Machine-learning estimates for possibly hypothetical materials (not simulated directly).

Calculations on Cu6Ag5Pd2Au2 (space group Immm) with ML-r²SCAN yield an electrical resistivity at 300 K of 3.17 μΩ cm.
Calculations on Tb4Ag3Te2S8 (space group Pnnm) with ML-r²SCAN yield an electrical resistivity at 300 K of 59 μΩ cm.
Calculations on Nb6FeIr (space group Pm-3) with ML-r²SCAN yield an electrical resistivity at 300 K of 55 μΩ cm.
With ML-GGA-PBEsol, we obtain for NpFe4Al8 (space group I4/mmm, tetragonal) an electrical resistivity at 300 K of 49 μΩ cm.
With ML-GGA-PBEsol, we obtain for Tm2AlC (space group P63/mmc) an electrical resistivity at 300 K of 51 μΩ cm.
Calculations on La2Ni3ZnGa4 (space group P-4m2, tetragonal) with ML-PBEsol with spin–orbit coupling yield an electrical resistivity at 300 K of 48 μΩ cm.
Calculations on Ba2LaTe3 (space group P-3m1, trigonal) with ML-r²SCAN yield an electrical resistivity at 300 K of 54 μΩ cm.
With ML-GGA-PBEsol, we obtain for GaHf4S8 (space group R-3m, rhombohedral) an electrical resistivity at 300 K of 81 μΩ cm.
Calculations on SrCuZnAl3 (space group P-6m2, hexagonal) with ML-r²SCAN yield an electrical resistivity at 300 K of 13.3 μΩ cm.
With ML-GGA-PBEsol, we obtain for La7PrTi4Ni2N14 (space group Pm, monoclinic) an electrical resistivity at 300 K of 118 μΩ cm.
Calculations on KPd6Se2 (space group P4/mmm, tetragonal) with ML-r²SCAN yield an electrical resistivity at 300 K of 83 μΩ cm.
With ML-r²SCAN, we obtain for ScAg3 (space group I4/mmm, tetragonal) an electrical resistivity at 300 K of 11.7 μΩ cm.
With ML-GGA-PBEsol, we obtain for CaCe5Al2Si6 (space group P3, trigonal) an electrical resistivity at 300 K of 120 μΩ cm.
With ML-PBEsol with spin–orbit coupling, we obtain for ThPtSn (space group P-62m, hexagonal) an electrical resistivity at 300 K of 53 μΩ cm.
With ML-PBEsol with spin–orbit coupling, we obtain for Sr6RhGa2 (space group P-62m, hexagonal) an electrical resistivity at 300 K of 109 μΩ cm.
With ML-r²SCAN, we obtain for Sn (space group Im-3m, cubic) an electrical resistivity at 300 K of 9.8 μΩ cm.
Calculations on Ho3Ni11Mo2Ir (space group Im-3m, cubic) with ML-r²SCAN yield an electrical resistivity at 300 K of 63 μΩ cm.
With ML-r²SCAN, we obtain for Hf2Hg2N (space group P-3m1, trigonal) an electrical resistivity at 300 K of 19.6 μΩ cm.
With ML-PBEsol with spin–orbit coupling, we obtain for AlV (space group Fd-3m, cubic) an electrical resistivity at 300 K of 55 μΩ cm.
Calculations on NiInGe (space group Pnma) with ML-r²SCAN yield an electrical resistivity at 300 K of 14.5 μΩ cm.
Calculations on NiZnSi (space group F-43m, cubic) with ML-PBEsol with spin–orbit coupling yield an electrical resistivity at 300 K of 7.5 μΩ cm.
With ML-GGA-PBEsol, we obtain for Fe3Pt (space group Pn-3m, cubic) an electrical resistivity at 300 K of 5.9 μΩ cm.
With ML-r²SCAN, we obtain for CeHfAl2 (space group R-3m, rhombohedral) an electrical resistivity at 300 K of 54 μΩ cm.
With ML-r²SCAN, we obtain for Pt3Cd2 (space group P4/m, tetragonal) an electrical resistivity at 300 K of 12.7 μΩ cm.